Approximate values from a learned model for possibly hypothetical materials (not simulated directly).

Q: What does ML-DFT-r2SCAN give for cubic Pt₂Dy₂O₇ (space group Fd3̄m, No. 227) (absolute temperature 300 K)?
A: The lattice thermal conductivity in 100 nm grains is 6.9 W/(m K).

Q: What does ML-DFT-r2SCAN give for triclinic Ni₁₅Cd₂V₁₀O₄₂ (space group P1, No. 1)?
A: The distance to the next conduction band of its spin is 0.01 eV.

Task: estimate the ML-DFT-r2SCAN result for hexagonal Ni₃V₂Si (space group P6₃/mmc, No. 194).
Answer: elastic constant (C44) 115.5 GPa

Task: estimate the ML-PBEsol+U result for rhombohedral ScMg₂SbO₆ (space group R3, No. 146).
Answer: largest longitudinal e 0.41 C/m²

Task: estimate the ML-DFT-r2SCAN result for tetragonal CuScLa₂ (space group P4/mmm, No. 123).
Answer: wavelength (dip in reflectance) 521 nm

Task: estimate the ML-DFT-r2SCAN result for hexagonal AgDy₃SiS₇ (space group P6₃, No. 173) (absolute temperature 300 K).
Answer: lattice thermal diffusivity 0.88 mm²/s

Q: What does ML-DFT-r2SCAN give for tetragonal Pt₄CoYb (space group I4/mmm, No. 139)?
A: The volume is 16.1 Å³/atom.

Task: estimate the ML-r2SCAN+U+rVV10 result for TlCrGe2Cl8 (space group P-3).
Answer: hole mass (in the ab plane) 2.82 m_e